Formula; Functional; Remark; Density [g/cm³]
non-crystalline (ZnO)0.853(SnO2)0.132(Ga2O3)0.015; ML-r2SCAN+rVV10; a learned potential made the glass; 5.78
non-crystalline 47.1In2O3·18.2Ta2O5·34.7SnO2; ML-r2SCAN+rVV10; a learned potential made the glass; 7.19
amorphous Sb10As76Te14; ML-r2SCAN+rVV10; a learned potential made the glass; 5.21
non-crystalline 77.9TiO2·16.8SiO2·5.3Nb2O5; ML-r2SCAN+rVV10; a learned potential made the glass; 3.69
non-crystalline 74.2SiO2·25.8Ta2O5; ML-r2SCAN+rVV10; a learned potential made the glass; 4.44
non-crystalline (GeO2)0.59(SnO2)0.21(HfO2)0.2; ML-r2SCAN+rVV10; a learned potential made the glass; 5.54
non-crystalline 81SiO2·19La2O3; ML-r2SCAN+rVV10; a learned potential made the glass; 3.81
amorphous Al47Hf24Ta17Bi12 oxide; ML-r2SCAN+rVV10; a learned potential made the glass; 6.70
a-Fe68B14P18; ML-r2SCAN meta-GGA; a learned potential made the glass; 6.89
non-crystalline Si0.66B0.26Zr0.08O1.431N0.293; ML-r2SCAN+rVV10; a learned potential made the glass; 2.48
amorphous Al64La22Hf9Sr5 oxide; ML-r2SCAN+rVV10; a learned potential made the glass; 4.71
amorphous Zr42Nb31Si27 oxide; ML-r2SCAN+rVV10; a learned potential made the glass; 4.27